Task: estimate the ML-r2SCAN+rVV10 result for Co1 Cu1 Fe1 Se3 (space group P$\bar{3}$m1, #164).
Answer: estimated band gap 0.00 eV

Q: What does ML-r2SCAN+rVV10 with HSE06 band edges give for orthorhombic Rb$_2$PtS$_2$(001) deposited on cubic silicon(111)?
A: The valence band offset of Rb$_2$PtS$_2$ with respect to Si is -0.07 eV.

Task: estimate the ML-r2SCAN result for Al2 Au4 Sn4 Sr7 (space group C2/m, #12).
Answer: G-modulus 23.5 GPa

Task: estimate the ML-r2SCAN result for a-Si$_{0.74}$Al$_{0.19}$Y$_{0.07}$O$_{1.87}$ (remark: a learned potential made the glass).
Answer: estimated gap with tail states 4.82 eV

Task: estimate the ML-r2SCAN+U result for Ba3Li12Lu3Fe16O35 (space group P1) (remark: without LO-TO splitting).
Answer: highest optical phonon frequency at Γ 711 cm⁻¹

Q: What does ML-r2SCAN give for Ba4 O9 Ta2 (space group P$\bar{3}$, #147)?
A: The B$_0$ is 86 GPa.

Q: What does ML-r2SCAN+rVV10 give for Sr4Rh2Bi5 (space group P2/m)?
A: The estimated band gap is 0.00 eV.

Task: estimate the ML-r2SCAN result for CuNi/a-ZrO$_2$ (remark: a learned potential made the glass; this method failed a lab check).
Answer: effective workfunction Φ$_{eff}$ 4.24 eV

Task: estimate the ML-r2SCAN+rVV10 result for amorphous Sb67S23Te10 (remark: a learned potential made the glass).
Answer: density ρ 5.47 g/cc

Task: estimate the ML-HSE06 result for sulfur-site bromine (BrS) in Ba1 Cu7 S31 Si7 Sn9 (space group C222$_1$, #20) (remark: further charges may be stable).
Answer: transition level ε(+/0) measured from the VBM 0.97 eV

Task: estimate the ML-r2SCAN with HSE06 band edges result for a lithium-on-silver antisite (LiAg) in Ag1 In2 Li1 S4 (space group I$\bar{4}$2m, #121) (at the chemical potential limit most favorable to the defect) (remark: further charges may be stable).
Answer: defect formation energy with E$_F$ halfway between the VBM and CBM 0.02 eV

Q: What does ML-RPBE give for Ag2 Al1 Zr1 (110) (space group Fm$\bar{3}$m, #225)?
A: The RPBE-calculated nitrogen adsorption energy ΔE_N* is -1.84 eV.

Task: estimate the ML-r2SCAN with HSE06's shift result for amorphous Zr40Sr34Nb18La8 oxide (remark: a learned potential made the glass; this method failed a lab check).
Answer: estimated Tauc bandgap E$_g$ 4.80 eV

Q: What does ML-r2SCAN give for a PdGa contact on germanium(001)?
A: The specific interface energy γ$_i$ is 0.90 J m⁻².

Q: What does ML-r2SCAN+rVV10 with HSE06 band edges give for the palladium(111)/orthorhombic perovskite-structured sodium tantalate (010) interface?
A: The n-type Schottky barrier height is 1.05 eV.

Task: estimate the ML-r2SCAN with HSE06 band edges result for NbRh3 on AlGaSb2(110) (remark: this method failed a lab check).
Answer: n-type Schottky barrier height 0.53 eV

Q: What does ML-r2SCAN give for Co3 Ni1 Sc2 (space group R$\bar{3}$m, #166)?
A: The E$_f$ is -0.32 eV per atom.

Task: estimate the ML-r2SCAN result for YRhNi3B (space group P6/mmm).
Answer: G-modulus 74 GPa

Task: estimate the ML-r2SCAN with HSE06 band edges result for a VCoSi contact on InAlP$_2$(001) (remark: this method failed a lab check).
Answer: n-type Schottky barrier height 1.12 eV

Q: What does ML-r2SCAN+rVV10 with HSE06 band edges give for silica(100) [I$\bar{4}$2d] deposited on orthorhombic gold(III) oxide (010)?
A: The valence band offset of SiO$_2$ with respect to Au$_2$O$_3$ is -1.56 eV.

Q: What does ML-r2SCAN give for a dilute Mn impurity in chromium (space group Im$\bar{3}$m, #229)?
A: The dissolution energy from the elemental solute is 0.26 eV.

Task: estimate the ML-r2SCAN+rVV10 result for tetragonal InGaAs$_2$(100) [zincblende (110)] with a cubic TbHg(100) overlayer (remark: this method failed a lab check).
Answer: interface separation energy 2.42 J m⁻²

Q: What does ML-r2SCAN give for Cu2 Se6 Ta1 (space group I4mm, #107)?
A: The estimated band gap is 0.00 eV.

Task: estimate the ML-r2SCAN result for crystalline NbTiN$_2$/a-HfSiO$_4$, with 2 O/nm² at the interface (remark: a learned potential made the glass; this method failed a lab check).
Answer: effective workfunction Φ$_{eff}$ 4.77 eV

Q: What does ML-HSE06 give for YSb2O4I (space group P4/mmm)?
A: The estimated band gap is 1.42 eV.

Task: estimate the ML-r2SCAN+rVV10 result for a-Sr$_{0.28}$Ti$_{0.04}$As$_{0.23}$Se$_{0.45}$ (remark: a learned potential made the glass).
Answer: formation energy per atom (E$_{form}$) -1.03 eV per atom

Task: estimate the ML-r2SCAN with hybrid band edges result for amorphous Si0.6Al0.4N1.2 on monolayer MoSe2 (remark: a learned potential made the glass; this method failed a lab check).
Answer: conduction-edge offset (Si$_{0.6}$Al$_{0.4}$N$_{1.2}$ relative to MoSe$_2$) 1.35 eV

Q: What does ML-DD-RSH-CAM with spin-orbit coupling give for As4 Ba6 Ni3 Sb2 (space group Cmcm, #63)?
A: The estimated band gap is 0.61 eV.

Task: estimate the ML-DD-RSH-CAM result for barium-site potassium (KBa) in Ba1 Ca1 Sn1 (space group Pnma, #62) (remark: further charges may be stable).
Answer: acceptor ionization energy (0/-) 0.00 eV

Task: estimate the ML-r2SCAN result for P1 Rh1 S1 (space group Pmn2$_1$, #31).
Answer: valence-band hole effective mass 0.39 m0

Task: estimate the ML-r2SCAN result for Ba$_3$Pt/a-ZrO$_2$ (remark: a learned potential made the glass).
Answer: unrelaxed W$_{ad}$ 2.49 J m⁻²

Q: What does ML-r2SCAN+rVV10 give for Zn2SbN3 (space group C2/m)?
A: The estimated band gap is 0.85 eV.